Surrogate-model predictions

We ran ML-estimated HSE06 on P replacing a Ga atom paired with a Cl interstitial in wurtzite GaN and found that its binding energy with pair and constituents neutral is 1.81 eV.

When C on O's site next to Zn on Ti's site in anatase (TiO2) is calculated with ML-HSE06, the E_B (neutral) is 5.33 eV.

When Fe in place of one Zn atom next to Na at an In site in crystalline InGaZnO4, with Ga and Zn ordered in rows is calculated with ML-HSE06, the binding energy (positive if they attract) (between neutral defects) is 2.28 eV.

We ran ML-estimated HSE06 on a vacant Te site next to Be occupying one Zn site in sphalerite ZnTe and found that its binding energy of the +2 complex is 0.09 eV.

When a nearest-neighbor pair of W at a Zr site and a Ba_Zr substitution in HfZrO4 (Pc) (an ordered alloy) is calculated with ML-HSE06, the binding energy at E_F = the conduction band's bottom is -0.66 eV.

We ran ML-predicted HSE06 on a Li_In substitution paired with a sulfur atom occupying an oxygen site in bixbyite In2O3 and found that its binding energy associated with Li_In(-2) + S_O(+2) → Li_In–S_O(0) is 2.78 eV.

When a vacant O site adjacent to Mo at a site normally held by Ga in beta-Ga2O3 (C2/m) is calculated with surrogate HSE06, the E_B (neutral) is 0.4 eV.

We ran surrogate HSE06 on the In_Al substitutional defect and Ca on the Al sublattice side by side in α-Al2O3 and found that its defect-pair binding energy for Ca_Al(+2) + In_Al(0) → Ca_Al–In_Al(+2) is 0.12 eV.

When Ca substituting for Al directly beside an interstitial Na atom in wurtzite AlN (P63mc) is calculated with ML-predicted HSE06, the binding energy (positive if they attract) (Ca_Al(-1) + Na_i(+1) → Ca_Al–Na_i(0)) is 0.79 eV.

When beryllium in place of one hafnium atom paired with niobium at a hafnium site in monoclinic HfO2 is calculated with surrogate HSE06, the binding energy for all-neutral constituents is 2.86 eV.

When the O_i defect in the first coordination shell of the Ag_C substitutional defect in cubic diamond (C) is calculated with estimated HSE06, the neutral binding energy is 3.09 eV.

When the Ba_Mg-Ga_Mg complex in periclase (MgO) is calculated with surrogate HSE06, the binding energy (positive if they attract) (Fermi level at the conduction band's bottom) is 0.29 eV.

When substitutional Si on the Zr site next to Be on the Zr sublattice in monoclinic ZrO2 is calculated with ML-HSE06, the pair binding energy for a Fermi level at mid-gap is 0.74 eV.

When a nearest-neighbor pair of Sb on the Ga site and As replacing a Ga atom in zinc-blende GaAs is calculated with ML-estimated HSE06, the binding energy associated with As_Ga(0) + Sb_Ga(+2) → As_Ga–Sb_Ga(+2) is 0.2 eV.

When substitutional C on the B sublattice paired with interstitial Na in bulk hexagonal BN is calculated with ML-HSE06, the pair binding energy (C_B(-1) + Na_i(-1) → C_B–Na_i(-2)) is 1.72 eV.

When a nearest-neighbor pair of a F atom at an interstitial site and Re in place of one Si atom in quartz (SiO2) (P3221) is calculated with ML-predicted HSE06, the binding energy (positive if they attract) (Re_Si(+1) + F_i(0) → Re_Si–F_i(+1)) is 2.5 eV.

We ran ML-estimated HSE06 on the 1NN complex of the Si-on-Zn substitution with In on the Zn sublattice in zinc-blende ZnSe and found that its binding energy (positive if they attract) (In_Zn(+1) + Si_Zn(0) → In_Zn–Si_Zn(+1)) is 0.3 eV.

When the first-neighbour pair formed by interstitial Co and the Pd-on-Si substitution in diamond cubic Si (Fd-3m) is calculated with ML-estimated HSE06, the binding energy (positive if they attract) (Pd_Si(0) + Co_i(+1) → Pd_Si–Co_i(+1)) is 0.6 eV.

When the S_Si substitutional defect immediately neighbouring Cr at a site normally held by Ge in SiGe, ordered as zinc blende (the real alloy is random) is calculated with surrogate HSE06, the fixed-charge binding energy for Cr_Ge(0) + S_Si(+2) → Cr_Ge–S_Si(+2) is 0.75 eV.

We ran ML-predicted HSE06 on interstitial F beside Te at a Ge site in alpha-Ge and found that its binding energy (positive if they attract) (Te_Ge(+2) + F_i(-1) → Te_Ge–F_i(+1)) is 0.79 eV.

When Al replacing a Mo atom next to a H interstitial in bulk 2H-MoS2 is calculated with surrogate HSE06, the binding energy (positive if they attract) (Fermi level at the valence band's top) is 0.84 eV.

When the Zr-on-Sn substitution with substitutional Mg on the Sn site as its nearest neighbour in rutile SnO2 is calculated with ML-estimated HSE06, the pair binding energy at total charge -1 is 0.48 eV.

We ran ML-predicted HSE06 on a complex of a single Na atom replacing Zn and Na on the Zn sublattice at nearest-neighbour separation in zinc-blende ZnS (F-43m) and found that its binding energy with pair and constituents neutral is -0.03 eV.

We ran surrogate HSE06 on the 1NN complex of one H atom in an interstitial position with the Zr-on-Si substitution in Si2N2O (Cmc21) and found that its binding energy (positive if they attract) (Zr_Si(0) + H_i(-1) → Zr_Si–H_i(-1)) is 0.97 eV.